Estimates for ideal, clean interfaces

crystal  theory  remark  work of separation [J/m^2]
I4/mmm TiAl<sub>3</sub>(101) with a P6/mmm LaCu<sub>2</sub>(0001) overlayer  ML-r2SCAN+rVV10  -  3.41
F-43m ZnS(110) with a Fm-3m HfN(100) overlayer  ML-r2SCAN+rVV10  this method failed a lab check: work of separation  1.19
Cmc2<sub>1</sub> Si<sub>2</sub>N<sub>2</sub>O(100) with a P3<sub>2</sub>21 SiO<sub>2</sub>(10-10) overlayer  ML-r2SCAN+rVV10  -  5.62
Pnma BaCu<sub>2</sub>Se<sub>2</sub>(001) with a P2<sub>1</sub>/m MoTe<sub>2</sub>(001) overlayer  ML-r2SCAN+rVV10  this method failed a lab check: work of separation  0.49
R-3m RbNdO<sub>2</sub>(10-14) with a C2/m Pt<sub>3</sub>Si(10-1) overlayer  ML-r2SCAN+rVV10  this method failed a lab check: work of separation  1.39
I4<sub>1</sub>/amd LuVO<sub>4</sub>(100) with a R-3m RbHoO<sub>2</sub>(0001) overlayer  ML-r2SCAN+rVV10  -  0.41
F-43m InAs(110) with a C222<sub>1</sub> Y<sub>3</sub>TaO<sub>7</sub>(100) overlayer  ML-r2SCAN+rVV10  -  0.74
Pnma Ru4Si3(001) on Fm-3m Au(110)  ML-r2SCAN+rVV10  -  3.05
P4mm PbTiO<sub>3</sub>(100) with a P-3m1 NiTe<sub>2</sub>(0001) overlayer  ML-r2SCAN+rVV10  this method failed a lab check: work of separation  0.39
Fd-3m Si(100) with a P4/nmm LiOH(001) overlayer  ML-r2SCAN+rVV10  -  0.2
Fm-3m CaF<sub>2</sub>(111) with an I4<sub>1</sub>/a CaMoO<sub>4</sub>(112) overlayer  ML-r2SCAN+rVV10  -  0.83
Pm-3m MgAu(110) on Pm-3m HoTl(111)  ML-r2SCAN+rVV10  -  1.73
P6<sub>3</sub>mc ZnO(10-10) with an I4/mcm Fe<sub>2</sub>B(001) overlayer  ML-r2SCAN+rVV10  this method failed a lab check: work of separation  1.73
R3m RbIO<sub>3</sub>(11-20) with a P2<sub>1</sub>3 CoSi(110) overlayer  ML-r2SCAN+rVV10  this method failed a lab check: work of separation  2.16
Pm-3m TiRe(111) on R3m KBrO3(11-20)  ML-r2SCAN+rVV10  this method failed a lab check: work of separation  5.51
Im-3m Li(110) on P63/mmc Ru2B3(10-10)  ML-r2SCAN+rVV10  -  2.93
Pt<sub>3</sub>Sn(111) on B-ended HfB<sub>2</sub>(0001) (aluminium diboride type)  ML-r2SCAN+rVV10  this method has passed no lab check, and failed one on pairs that react  3.5
P6<sub>3</sub>/mmc LiO(11-20) with a Pm-3m YbIn(110) overlayer  ML-r2SCAN+rVV10  this method failed a lab check: work of separation  3.59
P4/mcc TaTe<sub>4</sub>(100) with a Pm-3m HfRu(100) overlayer  ML-r2SCAN+rVV10  -  2.11
Pbcn Mo2C(111) on Fm-3m Au(100)  ML-r2SCAN+rVV10  -  3.25
R3m ZrCl<sub>2</sub>(0001) with a Pm-3m Ti<sub>3</sub>InN(111) overlayer  ML-r2SCAN+rVV10  this method failed a lab check: work of separation  0.31
Pnnm InS(010) with a Pnma HfSi(210) overlayer  ML-r2SCAN+rVV10  this method failed a lab check: work of separation  1.61
P6/mmm ThNi<sub>2</sub>(10-11) with a Cmcm TaB(111) overlayer  ML-r2SCAN+rVV10  -  3.76
C2/m BaBiO<sub>3</sub>(10-1) with a P6<sub>3</sub>/mmc Hf(0001) overlayer  ML-r2SCAN+rVV10  this method failed a lab check: work of separation  5.06